# Approximate values from a learned model for possibly hypothetical materials (not calculations)

Compound, Space group, System, Theory, Remark, Result
tetragonal Mg2InSbN4, "I-42m, #121", -, ML-DFT-r2SCAN, without LO-TO splitting, highest-frequency Γ mode without LO–TO splitting 680 cm^-1
hexagonal VNi35Te11W, "P6222, #180", -, "ML-r2SCAN, quasi-harmonic to first order", -, direction-averaged linear expansion coefficient αL(300 K) computed with the r2SCAN functional 13.2 ppm/°C
Fm-3m NaBr(100) grown on R-3m SrCN2(01-12), -, -, ML-r2SCAN+rVV10, this method failed a lab check, W_sep 0.40 J/m2
Li5SnSb4, P4/m, (201) surface, ML-DFT-r2SCAN, -, work function Φ 3.95 eV